# A fitted model's guesses (not first-principles results)

ML-PBEsol predicts that K₂PdO₃ (No. 19) has a predicted band gap of 0.88 eV. ML-r2SCAN predicts that BaAu₂SnSi (No. 129) has a predicted band gap of 0.00 eV. ML-r2SCAN predicts that SrSc₂Zn₅ (No. 71) has a predicted band gap of 0.00 eV. ML-r2SCAN predicts that IrZn₂Sb (No. 194) has a predicted band gap of 0.00 eV. ML-r2SCAN predicts that UAsGe (No. 129) has a predicted band gap of 0.00 eV. ML-r2SCAN gives BaBe2Ti2O7 (Pnma) a predicted band gap of 3.35 eV. ML-r2SCAN predicts that Lu₄Zr₃ (No. 139) has a predicted band gap of 0.00 eV. ML-r²SCAN+rVV10 gives N₁₁H₃ (No. 8) a predicted band gap of 3.98 eV.